| compound | method | remark | electron barrier from the first layer into the second [eV] |
|---|---|---|---|
| PbSn0.5Ti0.5O3–La0.5Bi0.5ScO3 heterointerface grown on KTa0.75Nb0.25O3(001) | an ML model of a dielectric-dependent hybrid + spin-orbit coupling | this method failed a lab check | 0.74 |
| SrZrO3–AgNbO3 heterointerface grown on AgNbO3(001) | an ML model of a dielectric-dependent hybrid + spin-orbit coupling | this method failed a lab check | -2.43 |
| PbZr0.5Sn0.5O3–Ca0.5Pb0.5Zr0.5Hf0.5O3 heterointerface grown on NdGaO3(001) | an ML model of a dielectric-dependent hybrid + spin-orbit coupling | this method failed a lab check | 1.72 |
| CaZr0.75Sn0.25O3/KTa0.25Nb0.75O3 on LaScO3(001) | an ML model of a dielectric-dependent hybrid + spin-orbit coupling | this method failed a lab check | -2.79 |
| β-(Al0.625Ga0.375)2O3–β-Al0.75In0.5Ga0.75O3 heterointerface grown on β-Al0.75In0.5Ga0.75O3(−201) | an ML model of a dielectric-dependent hybrid + spin-orbit coupling | this method failed a lab check | -0.66 |
| KTaO3–SrSnO3 heterointerface grown on AgTaO3(001) | an ML model of a dielectric-dependent hybrid + spin-orbit coupling | this method failed a lab check | 0.41 |
| LaGaO3–Ba0.5Pb0.5Hf0.75Ti0.25O3 heterointerface grown on CaZrO3(001) | an ML model of a dielectric-dependent hybrid + spin-orbit coupling | this method failed a lab check | -1.24 |
| NaTa0.25Nb0.75O3–PbHf0.5Ti0.5O3 heterointerface grown on SrHf0.5Sn0.5O3(001) | an ML model of a dielectric-dependent hybrid + spin-orbit coupling | this method failed a lab check | 0.78 |
| PbHfO3/SrZr0.75Ti0.25O3 on KNbO3(001) | an ML model of a dielectric-dependent hybrid + spin-orbit coupling | this method failed a lab check | 0.69 |
| β-(Al0.25Ga0.75)2O3–β-Al1.25In0.25Ga0.5O3 heterointerface grown on β-AlGaO3(001) | an ML model of a dielectric-dependent hybrid + spin-orbit coupling | this method failed a lab check | 0.23 |
| Ca0.5Pb0.5Zr0.5Hf0.5O3/YGaO3 on SrTiO3(001) | an ML model of a dielectric-dependent hybrid + spin-orbit coupling | this method failed a lab check | 0.31 |
| β-Al0.5In0.25Ga1.25O3–β-(Al0.375Ga0.625)2O3 heterointerface grown on β-Al0.75In0.5Ga0.75O3(010) | an ML model of a dielectric-dependent hybrid + spin-orbit coupling | this method failed a lab check | 0.48 |
| BaZrO3/KNb0.5Sb0.5O3 on Ba0.5Pb0.5TiO3(001) | an ML model of a dielectric-dependent hybrid + spin-orbit coupling | this method failed a lab check | -0.77 |
| PbHf0.75Sn0.25O3–AgNbO3 heterointerface grown on La0.5Bi0.5InO3(001) | an ML model of a dielectric-dependent hybrid + spin-orbit coupling | this method failed a lab check | -1.21 |
| SrSn0.5Ti0.5O3–LaScO3 heterointerface grown on Ba0.5Ca0.5HfO3(001) | an ML model of a dielectric-dependent hybrid + spin-orbit coupling | this method failed a lab check | 1.42 |
| AgNbO3–Sr0.5Pb0.5HfO3 heterointerface grown on BaZr0.75Hf0.25O3(001) | an ML model of a dielectric-dependent hybrid + spin-orbit coupling | this method failed a lab check | 2.13 |
| β-AlIn0.5Ga0.5O3–β-Al0.5In0.25Ga1.25O3 heterointerface grown on β-Al0.25Ga1.75O3(001) | an ML model of a dielectric-dependent hybrid + spin-orbit coupling | this method failed a lab check | 0.09 |
| β-Al0.75In0.25GaO3–β-Al1.25In0.5Ga0.25O3 heterointerface grown on β-Ga2O3(010) | an ML model of a dielectric-dependent hybrid + spin-orbit coupling | this method failed a lab check | -0.12 |
| LaScO3/PbSnO3 on SrTiO3(001) | an ML model of a dielectric-dependent hybrid + spin-orbit coupling | this method failed a lab check | -2.59 |
| PbZrO3–KNbO3 heterointerface grown on LaInO3(001) | an ML model of a dielectric-dependent hybrid + spin-orbit coupling | this method failed a lab check | -1.35 |
| SrZrO3–CaZr0.5Sn0.5O3 heterointerface grown on BaSn0.5Ge0.5O3(001) | an ML model of a dielectric-dependent hybrid + spin-orbit coupling | this method failed a lab check | 0.61 |
| LaAl0.75Sc0.25O3–AgTaO3 heterointerface grown on NdScO3(001) | an ML model of a dielectric-dependent hybrid + spin-orbit coupling | this method failed a lab check | -2.05 |
| BaSn0.5Ti0.5O3–SrSnO3 heterointerface grown on AgNbO3(001) | an ML model of a dielectric-dependent hybrid + spin-orbit coupling | this method failed a lab check | -0.88 |
| CaZrO3–Sr0.5Pb0.5TiO3 heterointerface grown on BaTiO3(001) | an ML model of a dielectric-dependent hybrid + spin-orbit coupling | this method failed a lab check | -2.08 |
| Ba0.5Sr0.5HfO3–PbZr0.75Sn0.25O3 heterointerface grown on KTaO3(001) | an ML model of a dielectric-dependent hybrid + spin-orbit coupling | this method failed a lab check | -1.79 |
| Ba0.5Ca0.5TiO3–KTaO3 heterointerface grown on BiGa0.75Sc0.25O3(001) | an ML model of a dielectric-dependent hybrid + spin-orbit coupling | this method failed a lab check | 0.00 |
| LaGa0.75Sc0.25O3–SrHfO3 heterointerface grown on SrTiO3(001) | an ML model of a dielectric-dependent hybrid + spin-orbit coupling | this method failed a lab check | -0.57 |
| β-Al0.75In0.25GaO3/β-Al0.75Ga1.25O3 on β-Al0.5In0.25Ga1.25O3(001) | an ML model of a dielectric-dependent hybrid + spin-orbit coupling | this method failed a lab check | 0.17 |
| Ba0.5Pb0.5ZrO3–PbHfO3 heterointerface grown on LaScO3(001) | an ML model of a dielectric-dependent hybrid + spin-orbit coupling | this method failed a lab check | -0.64 |
| β-Ga2O3–β-(In0.25Ga0.75)2O3 heterointerface grown on β-In0.25Ga1.75O3(010) | an ML model of a dielectric-dependent hybrid + spin-orbit coupling | this method failed a lab check | -0.40 |
| Ba0.5Pb0.5Hf0.25Sn0.75O3/Sr0.5Pb0.5Sn0.75Ti0.25O3 on Sr0.5Pb0.5TiO3(001) | an ML model of a dielectric-dependent hybrid + spin-orbit coupling | this method failed a lab check | 0.20 |
| Ba0.5Pb0.5TiO3–K0.5Ag0.5TaO3 heterointerface grown on SrTiO3(001) | an ML model of a dielectric-dependent hybrid + spin-orbit coupling | this method failed a lab check | 0.24 |